{"compound": "orthorhombic CdMoRe2 (001) surface", "space_group": "Pnma, orthorhombic", "method": "ML-r2SCAN+rVV10", "work function [eV]": 4.29}